ML-r²SCAN gives the (110) facet of La₂Ti₂O₇ (lanthanum titanium oxide) (Fd3̄m) an ionization potential of 5.60 eV. ML-r²SCAN gives the (121) surface of Sr2InAlO5 (Pnma) an ionization potential of 5.26 eV. ML-r²SCAN gives the (30-1) surface of LaSc3O6 (P21/m) an ionization potential of 6.07 eV. ML-r²SCAN predicts that the (112) surface of PmAlO3 (Pnma) (remark: 4f levels left out) has an ionization potential of 6.63 eV. ML-r2SCAN+rVV10 predicts that a Sn₂SiO₆(102̄) slab (P2₁/c) has an ionization potential of 7.81 eV. ML-r²SCAN predicts that the (10-1) surface of Mg2ZnO3 (C2/m) has an ionization potential of 5.23 eV. ML-r²SCAN gives a Ca₂TeI₂(101̄7) slab (R3̄m) an ionization potential of 5.74 eV. ML-r2SCAN+rVV10 predicts that a Mg₄Zn₃Cd₂Hg₆Te₁₅(010) slab (Cm) has an ionization potential of 5.50 eV. ML-r2SCAN+rVV10 predicts that the (110) facet of Li₂CuVSe₄ (lithium copper vanadium selenide) (P4̄2m) has an ionization potential of 4.60 eV. ML-r²SCAN predicts that an ordered CdSe₀.₅S₀.₅(112) slab (P4̄m2) has an ionization potential of 6.09 eV. ML-r2SCAN+rVV10 predicts that a B₇AsP₆(112̄2) slab (P3m1) has an ionization potential of 5.42 eV. ML-r2SCAN+rVV10 gives the (100) facet of BeCe₄Ta₂Br₁₂ (beryllium cerium tantalum bromide) (P1̄) an ionization potential of 4.56 eV. ML-r²SCAN predicts that a cubic BSb(110) slab has an ionization potential of 4.86 eV. ML-r²SCAN gives a C₅H₉NS₂(121) slab (P1̄) an ionization potential of 5.28 eV. ML-r²SCAN predicts that the (213) surface of CuMnGaS3 (I-42d) has an ionization potential of 5.48 eV. ML-r²SCAN gives a Pb₂Si₁₅O₃₂(010) slab (P1) an ionization potential of 6.98 eV. ML-r²SCAN predicts that a PdGeF₆(001) slab (P1̄) has an ionization potential of 8.62 eV. ML-r²SCAN gives a PbAs₂O₆(130) slab (C2/c) an ionization potential of 7.26 eV. ML-r2SCAN+rVV10 gives an AgGaGe₂P₄(010) slab (Pc) an ionization potential of 5.34 eV. ML-r²SCAN predicts that the (20-1) surface of K2La2Cr2Tc3O16 (P21/m) has an ionization potential of 4.09 eV. ML-r²SCAN gives the (111) surface of Gd2TaO5 (P-1) an ionization potential of 3.31 eV. ML-r²SCAN predicts that the (101) facet of BaYb₂Mo₄O₁₆ (barium ytterbium molybdenum oxide) (C2/c) has an ionization potential of 7.20 eV. ML-r²SCAN gives the (111) facet of LiSr₂ReO₆ (lithium strontium rhenium oxide) (Fm3̄m) an ionization potential of 4.84 eV. ML-r²SCAN predicts that the (10-3) surface of CsRbAgBi (P21/m) has an ionization potential of 2.33 eV. ML-r²SCAN gives an ordered ScAl₁.₅In₀.₅F₉(011̄2) slab (R3̄) an ionization potential of 9.93 eV. ML-r2SCAN+U gives the (201) surface of NiBi2O4 (P42/mbc) an ionization potential of 5.10 eV. ML-r²SCAN gives the (101̄0) facet of Mg₂Sn₃O₈ (magnesium tin oxide) (P6₃mc) an ionization potential of 6.87 eV. ML-r²SCAN gives a Cu₂SeGeS₄(510) slab (Pmn2₁) an ionization potential of 5.37 eV. ML-r2SCAN+U gives the (10-11) surface of FrFe(SeO4)2 (R-3) an ionization potential of 7.19 eV. ML-r²SCAN predicts that the (112) surface of Ga4Ti3O12 (P-1) has an ionization potential of 7.40 eV. ML-r²SCAN gives the (110) facet of CoFeAlS₄ (cobalt iron aluminum sulfide) (P4₁22) an ionization potential of 5.59 eV. ML-r2SCAN+rVV10 gives a Cu₂MgSiSe₄(110) slab (I4̄) an ionization potential of 5.40 eV.